Estimates, from a fitted model

Columns: ML-estimated band gap [eV]; ML-estimated atomic volume Ω [Å³]; ML-estimated thermal conductivity [W/m·K]; ML-estimated Young's modulus [GPa]
CdGd₂O₄ (Fd3̄m) 4.17, 15.61, 3.79, 120
Sc₀.₀₁Y₀.₉₉CuTe₂ 0.78, 27.1, 1.37, 61
PPdS₀.₇₅O₀.₂₅ (Pbcn) 1.38, 17.21, 4.00, 87
Sn₀.₁₅Ti₀.₈₅O₂ 3.14, 10.71, 4.70, 267
Bi₃In₂RbS₈ 1.55, 25.8, 0.63, 47.3
Ba0.25Cd1.75NH 1.42, 15.49, 1.97, 74
BaCs₂GeSe₅ 2.23, 34.8, 0.450, 24.6
Al₂Sr₂O₅ 5.99, 13.31, 3.03, 156
Tl₂TeSe₃ 1.13, 29.6, 0.438, 28.3
Eu₁.₆₈₃₆Er₀.₁₄₆₄Nb₁₅O₃₂ 0.58, 12.20, 2.45, 200
Na₆PO₅Br 5.04, 14.98, 1.72, 59
Cs₃Sb₁.₉₄Er₀.₀₆Cl₉ 2.96, 33.1, 0.385, 18.1
Li₀.₅₆₅₂K₁.₃₁₈₈Ni₀.₀₃₈₄O 2.16, 18.24, 1.96, 35.7
SnMg₂Se₄ 1.77, 25.0, 1.33, 58
Co₀.₂Sn₀.₈Te 0.22, 28.9, 1.01, 59
Fe2BiBrO4 1.74, 15.63, 2.80, 81
Ti₃Ce₂Ca₁₂As₁₄ 0.61, 24.8, 1.34, 82
NaAs₄In₅Se₅ 1.38, 27.2, 1.53, 41.4
Sr₀.₈Ca₀.₂Cl₂ 7.24, 27.7, 1.27, 36.4
GeS0.1Se0.9 1.21, 22.8, 1.36, 47.4
CuGa₀.₁In₀.₉Se₂ (I4̄2d) 1.05, 24.0, 3.89, 60
Hf₀.₁Zr₀.₉NbN₃ 1.50, 11.16, 5.3, 312
AgSrScS₃ (Cmcm) 2.30, 21.2, 1.30, 85
Ga₄Sr₃S₉ 3.57, 23.9, 1.66, 58
Sn₀.₈₃V₀.₁₃₉₅Cr₀.₀₁₅₅S₂ (P3̄m1) 1.59, 22.6, 2.32, 47.9
Hg₃GeHSe₄ 1.51, 25.1, 0.417, 30.2
Tl₂TiCs₂Se₄ 1.85, 34.2, 0.377, 23.2
Ba₈.₀₀₇Ge₁.₈₉₃Mn₀.₁₅Bi₇.₉₄₉Se₂₄ 0.78, 30.3, 0.453, 48.3
CuIn₀.₂Ga₀.₈S₁.₈₈Se₀.₁₂ 2.11, 19.47, 2.93, 87
CsTb₉Hg₄Se₁₈ 1.51, 27.8, 0.88, 54
Ag₃Ga₂RbSe₅ 1.90, 25.9, 0.319, 40.1
Rb₂Be₂Si₀.₂Ge₁.₈S₇ 3.30, 24.0, 1.28, 40.3